These calculated values have been blurred a little, so none is exact

With approximate r²SCAN, we obtain for diffusion of the F_{O}-V_{O} complex in α-quartz silicon(IV) oxide (q=+1) (remark: r2SCAN's barrier changed by +0.31 eV from the smaller supercell to the larger, so it may not be converged in the cell's size; The r2SCAN search in 72 sites also met a path whose top is at only about 4.1 eV; At the highest saddle the closed shell isn't the lowest electronic state) an E_mig for 3D diffusion of 5.01 eV. With approximate HSE06, we obtain for Zr_{i} migration in diamond-cubic elemental silicon (q=+1, unpaired electrons: 3) (remark: If the spin changes on the way, to 1 unpaired electrons, the barrier in r2SCAN could be as low as 2.15 eV; If the spin changes on the way, to 1 unpaired electrons, the barrier in HSE06 could be as low as 2.20 eV) an E_mig for 3D diffusion of 2.37 eV. Calculations on Ga_{i} migration in zinc-blende boron monoarsenide (q=+1) with approximate r²SCAN (remark: r2SCAN's barrier changed by -0.38 eV from the smaller supercell to the larger, so it may not be converged in the cell's size; In r2SCAN a form with the displaced host atom further from the guest, or the host further rearranged, lies up to 0.8 eV below the lowest compact form; The lowest form's or the saddle's largest moves, in the smaller cell and then in HSE06, add up to over 0.8 Å, so HSE06's value is less sure) yield an E_mig for 3D diffusion of 1.25 eV. With approximate r²SCAN, we obtain for P_{i} migration in wurtzite zinc monoxide (q=+5) (remark: r2SCAN's barrier changed by +0.45 eV from the smaller supercell to the larger, so it may not be converged in the cell's size; In r2SCAN another form that isn't compact lies up to 0.2 eV below the one that the barrier counts from) an E_mig for 3D diffusion of 2.77 eV. Calculations on O_{i} migration in zinc-blende gallium monophosphide (q=0) with approximate HSE06 yield an E_mig for 3D diffusion of 2.37 eV. Calculations on S migration by the interstitial mechanism in C (Fd-3m) (diamond-cubic, charge 0) with approximate r²SCAN yield an E_mig for 3D diffusion of 4.15 eV. Calculations on Au_{i} migration in monoclinic hafnium(IV) oxide (q=+3) with approximate r²SCAN yield an E_mig for 3D diffusion of 3.54 eV. With approximate r²SCAN, we obtain for Cl migration by the vacancy mechanism in TiO2 (I41/amd) (anatase, on O's site, paired with a vacancy of O, charge +3) (remark: The r2SCAN search in 96 sites also met a path whose top is at only about 1.5 eV) an E_mig for 3D diffusion of 2.22 eV. With approximate r²SCAN, we obtain for diffusion of the Co_{Ru}-V_{Ru} complex in hcp elemental ruthenium an E_mig for 3D diffusion of 2.14 eV. With approximate HSE06, we obtain for Hf_{i} migration in diamond-cubic germanium (q=+2, unpaired electrons: 2) an E_mig for 3D diffusion of 1.56 eV. Calculations on Mo migration by the interstitial mechanism in ZnS (F-43m) (zinc-blende, charge 0) with approximate r²SCAN (remark: At the highest saddle the closed shell isn't the lowest electronic state; If the spin changes on the way, to 4 unpaired electrons, the barrier in r2SCAN could be as low as 0.73 eV; If the spin changes on the way, to 4 unpaired electrons, the barrier in HSE06 could be as low as 0.77 eV; If the spin changes on the way, to 2 unpaired electrons, the barrier in r2SCAN in the smaller cell could be as low as 1.20 eV) yield an E_mig for 3D diffusion of 1.75 eV. With approximate HSE06, we obtain for Mn_{i} migration in tetragonal strontium titanium trioxide (q=+2, unpaired electrons: 3) (remark: If the spin changes on the way, to 5 unpaired electrons, the barrier in r2SCAN in the smaller cell could be as low as 1.53 eV) an E_mig for 3D diffusion of 2.36 eV. With approximate HSE06, we obtain for B migration by the interstitial mechanism in MgO (Fm-3m) (rock-salt, charge +3) an E_mig for 3D diffusion of 2.69 eV. Calculations on In_{i} migration in wurtzite aluminium nitride (q=+1) with approximate r²SCAN (remark: r2SCAN's barrier changed by +0.47 eV from the smaller supercell to the larger, so it may not be converged in the cell's size) yield a migration barrier in the (0 0 1) plane of 1.27 eV. Calculations on diffusion of the Pd_{Ag}-V_{Ag} complex in fcc metallic silver with approximate r²SCAN yield an E_mig for 3D diffusion of 0.87 eV. With approximate r²SCAN, we obtain for N migration by the interstitial mechanism in InGaZnO4 (P2/m) (ordered crystalline, charge -1) a migration barrier along [0 1 0] of 1.06 eV. With approximate r²SCAN, we obtain for diffusion of the Nb_{Sn}-V_{Sn} complex in rutile tin(IV) oxide (q=-3) a migration barrier along [0 0 1] of 3.39 eV. Calculations on Ta_{i} migration in 4H-carborundum (q=0, unpaired electrons: 1) with approximate HSE06 yield a migration barrier in the (0 0 1) plane of 1.64 eV. Calculations on Ga migration by the interstitial mechanism in HfZrO4 (Pc) (ordered ferroelectric, charge +3) with approximate r²SCAN yield a migration barrier along [1 0 0] of 1.92 eV. Calculations on Cr migration by the interstitial mechanism in AlAs (F-43m) (zinc-blende, charge +1, unpaired electrons: 5) with approximate r²SCAN yield an E_mig for 3D diffusion of 0.91 eV. With approximate r²SCAN, we obtain for Sn migration by the interstitial mechanism in YOF (R-3m) (rhombohedral, charge 0) (remark: The r2SCAN search in the smaller supercell gave a path whose top lies 0.5 eV above this path's highest saddle in that same cell; In r2SCAN another form that isn't compact lies up to 0.6 eV below the one that the barrier counts from; In r2SCAN the search met a form with two or more host atoms on other elements' sites, 2.4 eV under the path's top; The lowest form's or the saddle's largest moves, in the smaller cell and then in HSE06, add up to over 0.8 Å, so HSE06's value is less sure) a migration barrier in the (0 0 1) plane of 1.54 eV. Calculations on Ta migration by the interstitial mechanism in In2O3 (Ia-3) (bixbyite, charge +5) with approximate HSE06 (remark: In r2SCAN a form with the displaced host atom further from the guest, or the host further rearranged, lies up to 1.2 eV below the lowest compact form) yield an E_mig for 3D diffusion of 1.23 eV. With approximate r²SCAN, we obtain for Pt_{i} migration in orthorhombic disilicon dinitride oxide (q=0) a migration barrier along [0 0 1] of 1.27 eV. Calculations on Pt_{i} migration in α-quartz germanium(IV) oxide (q=+2) with approximate r²SCAN yield a migration barrier along [0 0 1] of 1.31 eV. With approximate HSE06, we obtain for Zr_{i} migration in bulk 2H-moly disulfide (q=+2, unpaired electrons: 2) (remark: r2SCAN's barrier changed by -0.22 eV from the smaller supercell to the larger, so it may not be converged in the cell's size; The lowest form's or the saddle's largest moves, in the smaller cell and then in HSE06, add up to over 0.8 Å, so HSE06's value is less sure) a migration barrier in the (0 0 1) plane of 1.09 eV. With approximate HSE06, we obtain for As migration by the interstitial mechanism in Al2O3 (R-3c) (corundum, charge +5) (remark: r2SCAN's barrier changed by +0.56 eV from the smaller supercell to the larger, so it may not be converged in the cell's size) an E_mig for 3D diffusion of 3.53 eV. Calculations on diffusion of the N_{O}-V_{O} complex in hexagonal lanthanum sesquioxide (q=-1) with approximate r²SCAN (remark: At the highest saddle the closed shell isn't the lowest electronic state) yield a migration barrier in the (0 0 1) plane of 1.5 eV. Calculations on Co migration by the interstitial mechanism in SiGe (F-43m) (ordered zinc-blende, charge 0, unpaired electrons: 1) with approximate HSE06 (remark: The lowest form's or the saddle's largest moves, in the smaller cell and then in HSE06, add up to over 0.8 Å, so HSE06's value is less sure; In HSE06 the form with 3 unpaired electrons is 0.11 eV lower, and its own barrier is 0.89 eV) yield an E_mig for 3D diffusion of 0.31 eV. With approximate r²SCAN, we obtain for Cu_{i} migration in monoclinic zirconium(IV) oxide (q=+2, unpaired electrons: 1) an E_mig for 3D diffusion of 2.51 eV. Calculations on Au_{i} migration in β-trisilicon tetranitride (q=+1) with approximate HSE06 yield a migration barrier along [0 0 1] of 0.48 eV. With approximate r²SCAN, we obtain for Pt migration by the interstitial mechanism in Ga2O3 (C2/m) (β-phase, charge 0) a migration barrier along [0 1 0] of 1.52 eV. With approximate r²SCAN, we obtain for diffusion of the Ga_{B}-V_{B} complex in zinc-blende boron nitride (q=-3) an E_mig for 3D diffusion of 3.87 eV.